According to ML-DFT (PBEsol), LuCu₃S₃ (R-3) has a bulk modulus of 91 GPa.